Estimated by a model fitted to DFT

Fm-3m Ag(111) on P6/mmm AlB2(10-11) was studied in surrogate r2SCAN+rVV10, where its work of separation equals 1.8 J m-2.
Within surrogate r2SCAN+rVV10, TiN(001) on top of trigonal boria-structured B2O3(01−11) (remark: this method failed a lab check: a work of adhesion's change between two substrates) is found to have a work of separation of 0.8 J m-2.
Ga(010) on MoO2(−101) (tugarinovite structure) was studied in surrogate r2SCAN+rVV10 (remark: this method has passed no lab check, and failed one on pairs that react), where its work of separation equals 1.2 J m-2.
Within surrogate r2SCAN+rVV10, the P6_3/mmc Co(10-10)/Im-3m Cs(110) interface is found to have a work of separation of 1.1 J m-2.
the I4/mmm NbPd3(001)/Pm-3m PbTiO3(100) interface was studied in surrogate r2SCAN+rVV10 (remark: this method failed a lab check: work of separation), where its work of separation equals 2.8 J m-2.
the R32 Ni3Se2(10-11)/Im-3m Ir3Ge7(100) interface was studied in surrogate r2SCAN+rVV10, where its work of separation equals 1.6 J m-2.
the Fd-3m YNi2(110)/Pm-3m MgAu(110) interface was studied in surrogate r2SCAN+rVV10, where its work of separation equals 2.6 J m-2.
Within surrogate r2SCAN+rVV10, the P-6m2 WN(0001)/Pm-3m TiIr3(111) interface is found to have a work of separation of 7.6 J m-2.
the P4_2/mnm MgSb2O6(100)/P4_2/mnm NiF2(100) interface was studied in surrogate r2SCAN+rVV10, where its work of separation equals 2.5 J m-2.
the P6_3mc MgTe(11-20)/Pa-3 FeS2(100) interface was studied in surrogate r2SCAN+rVV10, where its work of separation equals 0.6 J m-2.
Within surrogate r2SCAN+rVV10, C2/m Pt3Si(110) on R-3 NaBiO3(0001) (remark: this method failed a lab check: work of separation) is found to have a work of separation of 2 J m-2.
P42/mnm RuO2(101) on P63/mmc Ta4AlC3(0001) was studied in surrogate r2SCAN+rVV10, where its work of separation equals 4.9 J m-2.
Within surrogate r2SCAN+rVV10, the P4_2/mnm MnF2(101)/I4/mmm RbAgO(101) interface is found to have a work of separation of 0.5 J m-2.
the I4/mcm Ir3Si(001)/I-4 Zr3Te(110) interface was studied in surrogate r2SCAN+rVV10, where its work of separation equals 5.6 J m-2.
the Pm-3m HfRu(100)/P-4m2 CdZnTe2(100) [zincblende (110)] interface was studied in surrogate r2SCAN+rVV10 (remark: this method failed a lab check: work of separation), where its work of separation equals 2.2 J m-2.
the Fm-3m Au(110)/Cmcm Zr3AlN(021) interface was studied in surrogate r2SCAN+rVV10, where its work of separation equals 3.7 J m-2.
Within surrogate r2SCAN+rVV10, the Pnnm PtGe2(110)/Im-3m Li(100) interface is found to have a work of separation of 2 J m-2.
Within surrogate r2SCAN+rVV10, the P-42_1c Pd4S(100)/P6_3/m Ti3Se4(10-10) interface is found to have a work of separation of 2.3 J m-2.
Within surrogate r2SCAN+rVV10, the Pa-3 PtAs2(110)/Pm-3m BaSnO3(110) interface is found to have a work of separation of 1.5 J m-2.
the P6_3/m Nb3Se4(10-10)/Fm-3m Al(100) interface was studied in surrogate r2SCAN+rVV10, where its work of separation equals 1.5 J m-2.
the P6_3/mmc Hf(0001)/P-3m1 Ag2F(01-11) interface was studied in surrogate r2SCAN+rVV10, where its work of separation equals 3.8 J m-2.
the P6/mmm AlB2(10-12)/P-3m1 Mg3Sb2(10-11) interface was studied in surrogate r2SCAN+rVV10 (remark: this method failed a lab check: work of separation), where its work of separation equals 0.9 J m-2.
the R32 Ni3Se2(10-11)/P6_3/mmc Tm(0001) interface was studied in surrogate r2SCAN+rVV10, where its work of separation equals 3.2 J m-2.
Zn(0001) on top of Mo-terminated rhombohedral MoB2-structured MoB2(0001) was studied in surrogate r2SCAN+rVV10 (remark: this method has passed no lab check, and failed one on pairs that react), where its work of separation equals 3.3 J m-2.
the Pm-3m TbMg(100)/Fm-3m CaSe(100) interface was studied in surrogate r2SCAN+rVV10 (remark: this method failed a lab check: work of separation), where its work of separation equals 1 J m-2.
Within surrogate r2SCAN+rVV10, the P6/mmm SrAg5(0001)/P4/nmm Ta2Se(001) interface is found to have a work of separation of 0.9 J m-2.
Within surrogate r2SCAN+rVV10, Im-3m Nb(110) on Pm-3n V3Sb(110) is found to have a work of separation of 4.7 J m-2.
Within surrogate r2SCAN+rVV10, Cmcm V2B3(010) on Pnma PtSi(100) is found to have a work of separation of 4.1 J m-2.
Within surrogate r2SCAN+rVV10, Pnma Ni2Si(001) on Fd-3m NdMg2(110) is found to have a work of separation of 3.3 J m-2.
the Pnma ZrGe(010)/Fd-3m Ca2Nb2O7(110) interface was studied in surrogate r2SCAN+rVV10 (remark: this method failed a lab check: work of separation), where its work of separation equals 1.2 J m-2.
the Fd-3m LuRh2(110)/Pm-3m TmMg(100) interface was studied in surrogate r2SCAN+rVV10, where its work of separation equals 3.9 J m-2.
Within surrogate r2SCAN+rVV10, 6H SiC(10-10) on I4/mmm PbF4(001) is found to have a work of separation of 3.5 J m-2.